{"compound": "Ag₃AlGe₂", "space_group": "P-4m2", "method": "ML-r²SCAN", "visible light transmittance of a 10 nm film [%]": 21.6}
{"compound": "Sn₂Mn", "space_group": "P-3m1", "method": "ML-r²SCAN", "visible light transmittance of a 10 nm film [%]": 18.0}